# ML estimates for known or invented materials (not first-principles results)

Calculations on uranyl metaborate (space group No. 12) with ML-r2SCAN+rVV10 yield a highest zone-centre LO frequency of 1551 cm^-1.
With ML-r²SCAN, we obtain for RbCuO (space group I4/mmm) a highest zone-centre LO frequency of 647 cm^-1.
With ML-r²SCAN, we obtain for SrHf4(PO4)6 (space group No. 148) a highest zone-centre LO frequency of 1249 cm^-1.
Calculations on Cs4KNaV2Se8 (space group No. 73) with ML-r²SCAN yield a highest zone-centre LO frequency of 399 cm^-1.
Calculations on BaEu2(As2O7)2 (space group No. 2) with ML-r²SCAN yield a highest zone-centre LO frequency of 963 cm^-1.
Calculations on Lu15UW7SbO48 (space group P1) with ML-r²SCAN yield a highest zone-centre LO frequency of 870 cm^-1.
With ML-r²SCAN, we obtain for Sc6CrGe2S14 (space group No. 1) a highest zone-centre LO frequency of 430 cm^-1.
Calculations on K2RuF6 (space group No. 136) with ML-r²SCAN yield a highest zone-centre LO frequency of 629 cm^-1.
Calculations on K3Na3Cu2C8N8 (space group No. 13) with ML-r²SCAN yield a highest zone-centre LO frequency of 2311 cm^-1.
With ML-r²SCAN, we obtain for BaSrY4O8 (space group No. 4) a highest zone-centre LO frequency of 628 cm^-1.
Calculations on Ba3ZnGe5O14 (space group No. 150) with ML-r²SCAN yield a highest zone-centre LO frequency of 867 cm^-1.
Calculations on BeSiAs2 (space group I-42d) with ML-r²SCAN yield a highest zone-centre LO frequency of 537 cm^-1.